Task: estimate the ML-r²SCAN result for La3Mn2Sr2 (C2/m, #12).
Answer: G 11.9 GPa

Q: What does ML-r²SCAN give for Si3Sm2Zn (Imm2, #44)?
A: The G is 64 GPa.